| compound | symmetry | theory | remark | result |
|---|---|---|---|---|
| Ag3MoBi4 | P-6m2 | ML-r2SCAN | - | bulk resistivity at room temperature 41 μΩ cm |
| Zn0.25Mg0.75S0.8125Se0.1875/InP on GaP0.375Sb0.625(110) | - | ML-HSE06 + spin-orbit coupling | this method failed a lab check | valence-band offset (Zn₀.₂₅Mg₀.₇₅S₀.₈₁₂₅Se₀.₁₈₇₅ minus InP) -1.4 eV |